Estimated by a model fitted to DFT

When antifluorite Rh2P(111) on a CsCl-type TbZn(111) substrate is calculated with ML-r2SCAN+rVV10, the interface separation energy is 3.23 J m⁻².
We ran ML-r2SCAN+rVV10 on Cmcm TiSi2(021) on P-3m1 CaZn2P2(0001) (remark: this method failed a lab check: work of separation) and found that its interface separation energy is 1.14 J m⁻².
We ran ML-r2SCAN+rVV10 on cubic YMg(111) on a rhombohedral CrCl3(0001) substrate (remark: this method failed a lab check: work of separation) and found that its interface separation energy is 0.82 J m⁻².
When cubic PtSn2(111) on a rutile RuO2(101) substrate is calculated with ML-r2SCAN+rVV10, the interface separation energy is 1.27 J m⁻².